Machine-learning estimates, not calculations

According to ML-r2SCAN+rVV10, hexagonal Ti2InN(0001) on rhombohedral RbYS2(0001) (remark: this method failed a lab check: work of separation) has a W_sep of 0.29 J m⁻².
According to ML-r2SCAN+rVV10, P42/nmc ZrO2(100) on Ia-3 Lu2O3(110) has a W_sep of 3.2 J m⁻².
According to ML-r2SCAN+rVV10, rutile IrO2(110) on hexagonal VP(10-10) has a W_sep of 3.15 J m⁻².
At the ML-r2SCAN+rVV10 level, β-Mo2N(001) on cubic CsAu(100) (remark: this method failed a lab check: work of separation) shows a W_sep of 1.48 J m⁻².
At the ML-r2SCAN+rVV10 level, 1T'-MoTe2(001) on orthorhombic SrSn(111) shows a W_sep of 0.73 J m⁻².
At the ML-r2SCAN+rVV10 level, tetragonal Hf5Te4(110) on fergusonite NdNbO4(010) (remark: this method failed a lab check: work of separation) shows a W_sep of 0.99 J m⁻².
According to ML-r2SCAN+rVV10, marcasite-type CuSe2(010) on cubic BaMoO3(100) has a W_sep of 1.15 J m⁻².
At the ML-r2SCAN+rVV10 level, Fm-3m Co2MnSi(111) on I4/mcm BaTe2(112) (remark: this method failed a lab check: work of separation) shows a W_sep of 1.81 J m⁻².
At the ML-r2SCAN+rVV10 level, Fm-3m Au(110) on Pna21 LiB3O5(100) (remark: this method failed a lab check: work of separation) shows a W_sep of 0.63 J m⁻².
According to ML-r2SCAN+rVV10, Sb(0001) deposited on Al-ended Nb2AlC(0001) (remark: this method has passed no lab check, and failed one on pairs that react) has a W_sep of 1.12 J m⁻².
According to ML-r2SCAN+rVV10, Ti(0001) deposited on TiSi-ended Ti5Si3(0001) (remark: this method has passed no lab check, and failed one on pairs that react) has a W_sep of 4.3 J m⁻².
At the ML-r2SCAN+rVV10 level, Mg(0001) deposited on B-ended ScB2(0001) (remark: this method has passed no lab check, and failed one on pairs that react) shows a W_sep of 4.07 J m⁻².
According to ML-r2SCAN+rVV10, defect chalcopyrite ZnAl2Se4(100) on tetragonal ZnSnP2(100) has a W_sep of 0.89 J m⁻².
At the ML-r2SCAN+rVV10 level, hexagonal Re(10-10) on fcc Ag(100) shows a W_sep of 3.34 J m⁻².
At the ML-r2SCAN+rVV10 level, B27-TiB(001) on orthorhombic Ba3P4(010) (remark: this method failed a lab check: work of separation) shows a W_sep of 2.03 J m⁻².
According to ML-r2SCAN+rVV10, cubic TiW(100) [bcc (100)] on cubic MgAu(100) has a W_sep of 4 J m⁻².
According to ML-r2SCAN+rVV10, P63/mmc PtSn(10-11) on Pnma Ru2Si(001) has a W_sep of 3.12 J m⁻².
At the ML-r2SCAN+rVV10 level, tetragonal Ba4As2O(110) on orthorhombic CsO(010) shows a W_sep of 0.47 J m⁻².
At the ML-r2SCAN+rVV10 level, cubic NiAl(111) on rhombohedral NaLuS2(0001) (remark: this method failed a lab check: work of separation) shows a W_sep of 1.17 J m⁻².
According to ML-r2SCAN+rVV10, P42/mnm Ti2N(210) on I4/mmm Ba2ZnN2(001) (remark: this method failed a lab check: work of separation) has a W_sep of 1.62 J m⁻².
At the ML-r2SCAN+rVV10 level, fluorite-type PtIn2(110) on α-Ti3AlC2(0001) shows a W_sep of 3.17 J m⁻².
According to ML-r2SCAN+rVV10, tetragonal SnO(001) on tetragonal WO3(001) has a W_sep of 0.56 J m⁻².
At the ML-r2SCAN+rVV10 level, Fm-3m TiN(100) on R-3m GeSb2Te4(0001) (remark: this method failed a lab check: work of separation) shows a W_sep of 0.6 J m⁻².
At the ML-r2SCAN+rVV10 level, cubic NdB6(111) on tetragonal NbAs(101) shows a W_sep of 1.79 J m⁻².